crystal  symmetry  system  theory  ΔEf [eV]
GaTiN  P3m1, trigonal  neutral Ga vacancy (V_Ga), gallium chemical potential at its upper limit  ML-r2SCAN  0.9
Sr2Be2La2O  P63/mmc  neutral Be vacancy, Be-rich  ML-r2SCAN+rVV10  0.9
PdTa  P63/mmc, hexagonal  neutral Ta vacancy (V_Ta), tantalum chemical potential at its upper limit  ML-r2SCAN  2.2
copper tantalum selenide (Cu3TaSe4)  P-43m, cubic  neutral Cu vacancy (V_Cu), copper chemical potential at its upper limit  ML-r2SCAN+rVV10  0.9
Ba4La2Co6O13  Fmmm, orthorhombic  neutral O vacancy (V_O), oxygen chemical potential at its upper limit  ML-r2SCAN  4.0
HgMo3Se6  P-6m2, hexagonal  neutral Se vacancy (V_Se), selenium chemical potential at its upper limit  ML-r2SCAN+rVV10  2.9
La12SnO20  I23  neutral Sn vacancy, Sn-rich  ML-r2SCAN  7.6
manganese metagermanate (MnGeO3)  R-3, rhombohedral  neutral O vacancy (V_O), oxygen chemical potential at its upper limit  ML-r2SCAN  4.8